Estimates for ideal, clean interfaces

ML-estimated r2SCAN+rVV10 predicts that cubic PrPt2(110)/tetragonal FeNi(001) has a W_sep of 3.3 J/m².
ML-estimated r2SCAN+rVV10 gives hexagonal Nb2GaC(0001)/cubic PrPt2(100) a W_sep of 4 J/m².
ML-estimated r2SCAN+rVV10 gives cubic YNiSb(110)/tetragonal Ba2ZnN2(110) a W_sep of 1.3 J/m².
ML-estimated r2SCAN+rVV10 predicts that cubic TmAu(100)/tetragonal Ta3B2(111) has a W_sep of 3.7 J/m².
ML-estimated r2SCAN+rVV10 predicts that Fm-3m YH2(110) on R3c BiAlO3(11-20) (remark: this method failed a lab check: work of separation) has a W_sep of 2.8 J/m².
ML-estimated r2SCAN+rVV10 predicts that cubic HfIr3(111)/cubic Pt(100) has a W_sep of 5 J/m².
ML-estimated r2SCAN+rVV10 predicts that hexagonal ZrNi3(10-10)/orthorhombic Ca3VN3(001) (remark: this method failed a lab check: work of separation) has a W_sep of 2.4 J/m².
ML-estimated r2SCAN+rVV10 gives hexagonal TiB2(0001)/rhombohedral KTbS2(0001) (remark: this method failed a lab check: work of separation) a W_sep of 0.8 J/m².